# Values estimated by a neural network for possibly hypothetical materials (not simulated directly)

ML-r²SCAN+rVV10 with HSE06 band edges gives an Ag(110) contact on Cu₂SnS₃(010) (remark: this method failed a lab check) an electron barrier of 0.0 eV.

ML-r²SCAN+rVV10 with HSE06 band edges gives Fm-3m TaC(100) on Ia-3 In2O3(110) (remark: this method failed a lab check) an electron barrier of -0.3 eV.

ML-r²SCAN+rVV10 with HSE06 band edges predicts that Fd-3m LaNi2(110) on P-1 HfZrO4(001) [baddeleyite (001)] (remark: this method failed a lab check) has an electron barrier of 1.0 eV.

ML-r²SCAN+rVV10 with HSE06 band edges predicts that an YH₂(111) contact on UN₂(111) (remark: this method failed a lab check) has an electron barrier of 0.3 eV.

ML-r²SCAN+rVV10 with HSE06 band edges predicts that a Nb₂Se(100) contact on Mg₃NF₃(100) (remark: this method failed a lab check) has an electron barrier of 2.4 eV.

ML-r²SCAN+rVV10 with HSE06 band edges predicts that an Ag(100) contact on Lu₂O₃(100) (remark: this method failed a lab check) has an electron barrier of 2.6 eV.

ML-r²SCAN+rVV10 with HSE06 band edges predicts that a Dy(101̄0) contact on AlF₃(101̄1) (remark: this method failed a lab check; 4f levels left out) has an electron barrier of 2.4 eV.

ML-r²SCAN+rVV10 with HSE06 band edges gives a ScRh₃(110) contact on SrHCl(001) (remark: this method failed a lab check) an electron barrier of 1.8 eV.

ML-r²SCAN+rVV10 with HSE06 band edges predicts that I4/mmm In(001) on Ia-3 Lu2O3(100) (remark: this method failed a lab check) has an electron barrier of 1.7 eV.

ML-r²SCAN+rVV10 with HSE06 band edges gives a VRh₃(100) contact on NiSi₃P₄(100) (remark: this method failed a lab check) an electron barrier of 0.6 eV.

ML-r²SCAN+rVV10 with HSE06 band edges predicts that Fm-3m Co2FeAl(100) on C2/c Y2SiO5(10-1) (remark: this method failed a lab check) has an electron barrier of 2.1 eV.

ML-r²SCAN+rVV10 with HSE06 band edges gives a ZrTe₃(101̄) contact on cubic CdS(110), lattice match 2 (remark: this method failed a lab check) an electron barrier of 0.5 eV.

ML-r²SCAN+rVV10 with HSE06 band edges predicts that an YPt₃(100) contact on AgInTe₂(001) (remark: this method failed a lab check) has an electron barrier of 0.5 eV.

ML-r²SCAN+rVV10 with HSE06 band edges predicts that a Ti₃AlC(100) contact on CaZrO₃(010) (remark: this method failed a lab check) has an electron barrier of 1.5 eV.

ML-r²SCAN+rVV10 with HSE06 band edges predicts that R-3m As(0001) on C2/c SrSiO3(11-1) (remark: this method failed a lab check) has an electron barrier of 2.2 eV.

ML-r²SCAN+rVV10 with HSE06 band edges predicts that a Ti₂GaC(0001) contact on ZnRh₂O₄(111) (remark: this method failed a lab check) has an electron barrier of 0.8 eV.